Approximate values from a learned model (not first-principles results)

crystalline Ti3AlN4 on a-ZrO2 by ML-DFT-r2SCAN (remark: a learned potential made the glass) => ideal work of separation with unrelaxed surfaces 2.2 J/m²